Surrogate-model predictions

1. Mo3B2 (100) on a LiAlSi (110) substrate: estimated r²SCAN+rVV10 (remark: this method failed a lab check: work of separation) interfacial work of separation 2.79 J/m^2
2. Mo2B (211) on a Th (100) substrate: estimated r²SCAN+rVV10 interfacial work of separation 3.48 J/m^2
3. NiAl (111) on a 1T'-MoTe2 (001) substrate: estimated r²SCAN+rVV10 interfacial work of separation 1.26 J/m^2
4. PtCoO2 (01-12) on a Cu3Ge (100) substrate: estimated r²SCAN+rVV10 interfacial work of separation 1.95 J/m^2
5. PtIn2 (110) on a VP (10-10) substrate: estimated r²SCAN+rVV10 interfacial work of separation 1.76 J/m^2
6. SrMg2N2 (0001) on a Sc2Si2O7 (110) substrate: estimated r²SCAN+rVV10 interfacial work of separation 0.99 J/m^2
7. Ti3AlN (100) on a Hf (10-11) substrate: estimated r²SCAN+rVV10 interfacial work of separation 3.77 J/m^2
8. I-42d AgGaSe2(110) on I-42d CuInS2(101): estimated r²SCAN+rVV10 interfacial work of separation 0.44 J/m^2
9. PbZrO3 (100) on an As2S3 (010) substrate: estimated r²SCAN+rVV10 interfacial work of separation 0.49 J/m^2
10. Pm (0001) on a Cr5B3 (112) substrate: estimated r²SCAN+rVV10 interfacial work of separation 3.75 J/m^2
11. Ni3S2 (10-11) on a BaAgP (10-10) substrate: estimated r²SCAN+rVV10 (remark: this method failed a lab check: work of separation) interfacial work of separation 0.68 J/m^2
12. ThCu2P2 (0001) on a 4H SiC (0001)B substrate: estimated r²SCAN+rVV10 interfacial work of separation 1.78 J/m^2